Properties predicted by machine learning for materials that may not exist:

Al2O3-SiO2-ZnO glass (15.7 mol% SiO2 and 10.4 mol% ZnO, balance Al2O3) was studied in ML-r²SCAN with HSE06's shift (remark: a learned potential made the glass; this method failed a lab check), where its estimated Tauc-plot optical bandgap equals 5.2 eV.
Within ML-r²SCAN with HSE06's shift, Ga2O3-Nb2O5 glass (molar ratio 72:28) (remark: a learned potential made the glass; this method failed a lab check) is found to have an estimated Tauc-plot optical bandgap of 4.3 eV.
Ga2O3-Ta2O5-MgO glass (molar ratio 36:24:40) was studied in ML-r²SCAN with HSE06's shift (remark: a learned potential made the glass; this method failed a lab check), where its estimated Tauc-plot optical bandgap equals 4.8 eV.
InO0.52N0.66 glass was studied in ML-r²SCAN with HSE06's shift (remark: a learned potential made the glass; this method failed a lab check), where its estimated Tauc-plot optical bandgap equals 1.4 eV.